Surrogate-model predictions

* film of Cu<sub>3</sub>Au (111) on Al-ended Ti<sub>3</sub>AlC<sub>2</sub> (0001) (312 MAX type): ML-estimated r2SCAN+rVV10 (remark: this method has passed no lab check, and failed one on pairs that react) work of separation 3.1 J m-2
* tetragonal Ag<sub>2</sub>BaGeS<sub>4</sub> (110) covered by rhombohedral IrF<sub>3</sub> (01-12): ML-estimated r2SCAN+rVV10 work of separation 1.6 J m-2
* orthorhombic Ag<sub>3</sub>Sn (001) covered by rhombohedral Bi (01-12): ML-estimated r2SCAN+rVV10 work of separation 1 J m-2
* hexagonal ZnO (10-10) covered by tetragonal Sr<sub>2</sub>ZnN<sub>2</sub> (001): ML-estimated r2SCAN+rVV10 work of separation 1.3 J m-2
* cubic AuZn (111) covered by orthorhombic PtGe (001): ML-estimated r2SCAN+rVV10 work of separation 2.2 J m-2
* P-3m1 Sc2C(01-11) on I4/mmm TiGa3(112): ML-estimated r2SCAN+rVV10 work of separation 2.2 J m-2
* I-42d ZnSiAs2(110) on Fm-3m RbBr(110): ML-estimated r2SCAN+rVV10 work of separation 0.3 J m-2
* orthorhombic CuTe (001) covered by α-Pt<sub>2</sub>Si (112): ML-estimated r2SCAN+rVV10 work of separation 0.9 J m-2
* zinc-blende ZnTe (100) covered by antiperovskite Ti<sub>3</sub>AlN (110): ML-estimated r2SCAN+rVV10 (remark: this method failed a lab check: work of separation) work of separation 2.5 J m-2
* I4/mmm SrGa4(112) on Fd-3m SrPd2(100): ML-estimated r2SCAN+rVV10 work of separation 2.1 J m-2
* orthorhombic Cu<sub>3</sub>Ge (100) covered by antiperovskite Ti<sub>3</sub>AlN (110): ML-estimated r2SCAN+rVV10 work of separation 3.7 J m-2
* hexagonal MoS<sub>2</sub> (0001) covered by cubic LaRu<sub>2</sub> (110): ML-estimated r2SCAN+rVV10 (remark: this method failed a lab check: work of separation) work of separation 1.6 J m-2
* orthorhombic Sb<sub>2</sub>S<sub>3</sub> (100) covered by c-BN (110): ML-estimated r2SCAN+rVV10 work of separation 0.4 J m-2
* P63/mmc Ta2GaC(0001) on Fm-3m ScS(100): ML-estimated r2SCAN+rVV10 work of separation 2.4 J m-2
* tetragonal ZrO<sub>2</sub> (001) covered by rhombohedral B (01-12): ML-estimated r2SCAN+rVV10 work of separation 3 J m-2
* film of Ni (111) on BaO (110) (rock salt type): ML-estimated r2SCAN+rVV10 (remark: this method failed a lab check: a work of adhesion's change between two substrates) work of separation 1.3 J m-2
* P3121 AlAsO4(01-12) on Fd-3m C(110): ML-estimated r2SCAN+rVV10 work of separation 1.6 J m-2
* cubic ScB<sub>12</sub> (111) covered by cubic YMg (110): ML-estimated r2SCAN+rVV10 work of separation 4.7 J m-2
* orthorhombic LaInO<sub>3</sub> (110) covered by orthorhombic CaAg (001): ML-estimated r2SCAN+rVV10 (remark: this method failed a lab check: work of separation) work of separation 1.8 J m-2
* Pm-3m TiTc(111) on Pm-3m TmMg(100): ML-estimated r2SCAN+rVV10 work of separation 3.6 J m-2
* tetragonal ZnF<sub>2</sub> (101) covered by β-BaCu<sub>4</sub>S<sub>3</sub> (010): ML-estimated r2SCAN+rVV10 work of separation 0.6 J m-2
* NiAl(110) on TaSi2(11−21) (C40 structure): ML-estimated r2SCAN+rVV10 (remark: this method has passed no lab check, and failed one on pairs that react) work of separation 3.1 J m-2
* cubic Na<sub>2</sub>Se (111) covered by hexagonal TaB<sub>2</sub> (0001): ML-estimated r2SCAN+rVV10 (remark: this method failed a lab check: work of separation) work of separation 0.6 J m-2
* P21/c Ca3WO6(010) on P-4m2 Ga2AsP(100) [zincblende (110)]: ML-estimated r2SCAN+rVV10 work of separation 1.3 J m-2